Formula & Symmetry & Theory & Effective hole mass [m_0] \\
\hline
Na16H20CoN14 & P-1 & ML-r2SCAN+rVV10 & 18.5 \\
C₁₄H₁₄N₂O₂Se₂ & P1̄ & ML-r2SCAN+rVV10 & 5.1 \\
Sn₂GeF₈ & C2/m & ML-r2SCAN+rVV10 & 2.41 \\
BaTiS3 & P321 & ML-r2SCAN+rVV10 & 0.75 \\
FrCuNpSe3 & Cmcm & ML-r2SCAN+rVV10 & 2.03 \\
C7H12Cl3CuNO & P-1 & ML-r2SCAN+rVV10 & 12.4 \\
Ba₃Po₂Se & P3̄m1 & ML-r2SCAN+rVV10 & 0.69 \\
SnGa₄S₇ & Pmn2₁ & ML-r2SCAN meta-GGA & 2.45 \\
AlBa₃O₄F & I4/mcm & ML-r2SCAN meta-GGA & 1.86 \\
AlNa₃O₃ & P2₁/c & ML-r2SCAN+rVV10 & 14.6 \\
TiAg₂I₆ & P3̄1m & ML-r2SCAN+rVV10 & 0.82 \\
KLiTiO3 & Cmcm & ML-r2SCAN meta-GGA & 2.21 \\
S10H10BiN11 & Cmc21 & ML-r2SCAN+rVV10 & 6.3 \\
C₅H₄AgN₂O₆Ta & P2₁/c & ML-r2SCAN+rVV10 & 7.2 \\
Al₂Mg₃O₆ & R3̄m & ML-r2SCAN meta-GGA & 3.4 \\
RbTbS2 & R-3m & ML-r2SCAN+rVV10 & 0.89 \\